Estimates from a network trained on simulations for known or invented materials:

Formula; Space group; Theory; Result
Fm-3m BaSe(100) on Fm-3m PbS(100), fit 2; -; ML-r2SCAN+rVV10; interface dipole -0.67 eV
Mn4 O9 Ta2; P3̄c1; ML-r2SCAN+U; energy separation to the next conduction band of the same spin 0.11 eV
Ni5 V1 Zn4; P4/mmm; ML-DFT-r2SCAN; average volume per atom 11.5 Å^3/atom
Mn₂SiO₄ (manganese orthosilicate); Imma; ML-DFT-r2SCAN; Curie–Weiss θ -327 K
H₂Si₂O₃ (hydrogen silsesquioxane); R3̄; ML-r2SCAN+rVV10; basal-plane hole effective mass 7.7 mₑ
NdZn (110) (Pm3̄m)/NbB₂ (101̄1) (P6/mmm); -; ML-r2SCAN+rVV10; shortest interfacial contact distance 2.27 Å
Cs2 Nb1 Se3; P6₃/mcm; ML-r2SCAN+rVV10; average volume per atom 36.5 Å^3/atom
K2SiF6; P63mc; ML-DFT-r2SCAN; C13 18 GPa
In4 Mn12 Nb8 O37; P3̄c1; ML-r2SCAN+U; maximum integrated spin magnetization within an atomic sphere 4.21 μB
HfTe; Fm-3m; ML-r2SCAN+rVV10; Im(ε) at 633 nm 12.0
Al2 Cu2 Mg1 S5; Pc; ML-DFT-r2SCAN; hole polaron effective mass 2.07 mₑ
Bi3 Sb5; I4/mcm; ML-r2SCAN+rVV10; modulus of hydrostatic compression 42 GPa